According to ML-r2SCAN with HSE06 band edges, V3Ge in contact with SiGe(110) (remark: this method failed a lab check) has an electron Schottky barrier of 0.60 eV. At the ML-r2SCAN level, Mg4ZnCoRuRh (11-28) (No. 187) shows an E_vac − EF of 3.72 eV. According to ML-r2SCAN, Zr5CTe3 (No. 65) has an electrical resistivity at 300 K of 96 micro-ohm cm. According to ML-r2SCAN with HSE06's shift, amorphous La0.61Si0.3Hf0.09O0.18N1.01 (remark: a learned potential made the glass; this method failed a lab check) has a predicted Tauc gap of 2.95 eV. According to ML-r2SCAN, SrMgB2O5 (P21/c) has a high-frequency dielectric constant ε∞ of 2.74. At the ML-HSE06 level, an O monovacancy in Cs6Sc8O15 (No. 12) (remark: further charges may be stable) shows a charge-state transition level (+1/0) referenced to the VBM of 3.89 eV. At the ML-r2SCAN level, La2TeIr3As4 (No. 115) shows a compression modulus of 130 GPa. At the ML-r2SCAN level, a neutral S monovacancy in La2Ir2S7 (No. 58) (S-rich) shows a defect formation enthalpy ΔHf of 1.64 eV. According to ML-r2SCAN+rVV10, Ge12H10N2O5 (No. 2) has a predicted band gap Eg of 1.81 eV. At the ML-r2SCAN+rVV10 level, amorphous La55Si27Hf18 oxynitride with 36% N (remark: a learned potential made the glass) shows a formation energy of -2.82 eV atom⁻¹. According to ML-HSE06 with spin–orbit coupling, GaSb/InAs0.875Sb0.125 on InAs0.0625P0.9375(110) (remark: this method failed a lab check) has a valence band step from InAs0.875Sb0.125 to GaSb of 0.49 eV. At the ML-r2SCAN+rVV10 with HSE06 band edges level, a CuPd(110) coating on YOF(0001) shows an electron Schottky barrier of 3.54 eV. At the ML-r2SCAN level, PMoGe (100) (No. 38) shows a surface energy per unit area of 1.38 J m⁻². At the ML-r2SCAN level, TlBrO3 (R3m) shows an average electron effective mass of 0.67 m_0. At the ML-r2SCAN level, Mg8In2Sn (P-3) shows a predicted band gap Eg of 0.00 eV. According to an ML model of the study of adsorption in HSE06+D4 (starting from r2SCAN's structures), zinc metagermanate (0001) (No. 148) has an energy of adsorption of OH from the D4-corrected HSE06 hybrid functional of 2.37 eV.